Surrogate-model predictions

{"formula": "cubic NbN (100) on top of cubic Y2Ti2O7 (100)", "xc": "estimated r2SCAN+rVV10", "remark": "this method failed a lab check: work of separation", "work of separation (WoS) [J/m²]": 1.5}
{"formula": "cubic ScPd3 (111) on top of hexagonal Ru (10-11)", "xc": "estimated r2SCAN+rVV10", "work of separation (WoS) [J/m²]": 4.4}
{"formula": "tetragonal Fe2B (101) on top of cubic AlAs (111)A", "xc": "estimated r2SCAN+rVV10", "remark": "this method failed a lab check: work of separation", "work of separation (WoS) [J/m²]": 1.9}
{"formula": "pyrite-type CuS2 (110) on top of hexagonal Zr3Al3C5 (0001)", "xc": "estimated r2SCAN+rVV10", "work of separation (WoS) [J/m²]": 2.4}
{"formula": "Be (0001) bonded to Zr-terminated ZrB2 (0001)", "xc": "estimated r2SCAN+rVV10", "remark": "this method has passed no lab check, and failed one on pairs that react", "interfacial cleavage energy [J/m²]": 3.9}
{"formula": "cubic MgPd (111) on top of trigonal NiTe2 (0001)", "xc": "estimated r2SCAN+rVV10", "work of separation (WoS) [J/m²]": 1.7}
{"formula": "hexagonal MoSe2 (0001) on top of cubic GaSb (111)A", "xc": "estimated r2SCAN+rVV10", "work of separation (WoS) [J/m²]": 0.3}
{"formula": "trigonal Ag2F (01-11) on top of orthorhombic YCuS2 (100)", "xc": "estimated r2SCAN+rVV10", "remark": "this method failed a lab check: work of separation", "work of separation (WoS) [J/m²]": 1.8}
{"formula": "Ag (001) bonded to TiSi-terminated Ti5Si3 (10−11)", "xc": "estimated r2SCAN+rVV10", "remark": "this method has passed no lab check, and failed one on pairs that react", "interfacial cleavage energy [J/m²]": 2.3}
{"formula": "monoclinic TaSb2 (10-1) on top of cubic LuMg (111)", "xc": "estimated r2SCAN+rVV10", "work of separation (WoS) [J/m²]": 2.4}
{"formula": "B2 HoRh (111) on top of rhombohedral HgIn (10-14)", "xc": "estimated r2SCAN+rVV10", "work of separation (WoS) [J/m²]": 2.6}
{"formula": "Mo(110) on TaN-ended TaN(0001) (ε-TaN structure)", "xc": "estimated r2SCAN+rVV10", "remark": "this method has passed no lab check, and failed one on pairs that react", "interfacial cleavage energy [J/m²]": 3.8}
{"formula": "rhombohedral Sb (0001) on top of rhombohedral NaLuS2 (0001)", "xc": "estimated r2SCAN+rVV10", "remark": "this method failed a lab check: work of separation", "work of separation (WoS) [J/m²]": 0.3}
{"formula": "hexagonal CuS (0001) on top of tetragonal Rb2CaH4 (001)", "xc": "estimated r2SCAN+rVV10", "remark": "this method failed a lab check: work of separation", "work of separation (WoS) [J/m²]": 0.8}
{"formula": "CsCl-type NdZn (100) on top of zinc-blende BeTe (110)", "xc": "estimated r2SCAN+rVV10", "remark": "this method failed a lab check: work of separation", "work of separation (WoS) [J/m²]": 1.3}
{"formula": "P4/mbm Nb3B2(110) on I4/mcm TlSe(211)", "xc": "estimated r2SCAN+rVV10", "remark": "this method failed a lab check: work of separation", "work of separation (WoS) [J/m²]": 3.2}